Machine-learned estimates follow: all values approximate what the named method would give, and none is a calculation or measurement. Some random noise has been added.

As for Co on Si's site next to Nb on Si's site in zinc-blende SiGe (F-43m, an ordered alloy), the binding energy (positive if they attract) (between neutral defects) with ML-hybrid DFT (HSE06) comes out at 1.24 eV.
The table lists the ML-hybrid DFT (HSE06) binding energy (positive if they attract) (between neutral defects) for Si_{O}–Li_{i} in fluorite ceria as about 1.7 eV.
Using ML-hybrid DFT (HSE06), we find that the pair binding energy (neutral pair from neutral constituents, positive means attraction) for the iron-arsenic pair (Fe_Zn–As_Se) in zincblende zinc(II) selenide is 2.7 eV.
As for an extra B atom between lattice sites bound to a dopant-vacancy complex of composition SnV in diamond-cubic germanium (remark: all defects neutral), the binding energy of the added interstitial with ML-hybrid DFT (HSE06) comes out at about 5.42 eV.
The ML-hybrid DFT (HSE06) value of the incremental binding energy (separate cluster and interstitial minus the combined complex, all neutral) for the defect in Ge made by adding interstitial Al to a complex of one vacancy and four Sb on adjoining lattice sites is about 3.07 eV.
Note that the ML-hybrid DFT (HSE06) attachment energy (one extra neutral interstitial joining a neutral cluster, positive if bound) for one O atom in an interstitial position held at a vacancy with two C on neighbouring lattice sites in diamond cubic Si (Fd-3m) is 2.7 eV.
If you need the incremental interstitial binding energy for the vacancy-dopant cluster As2V in diamond-cubic Ge (Fd-3m) after capturing one Li atom in an interstitial position (remark: all defects neutral), ML-hybrid DFT (HSE06) gives about 1.96 eV.
For W<sub>2</sub>C(111) coated with Ga(010), with 7.5 F atoms per square nanometre at the boundary (remark: not checked against measurements), ML-DFT (r2SCAN) gives the relaxed separation work as 1.1 J/m^2.
ML-r²SCAN+rVV10 | a film of Nb(110) on HfSiO<sub>4</sub>(101) with 9.7 atoms of Cl per square nanometre at the interface (remark: this method failed a lab check: a work of adhesion's change between two substrates) | work of separation (relaxed separated slabs minus the joined interface, per unit area, with the impurity on its preferred side) | about 0.6 J/m^2
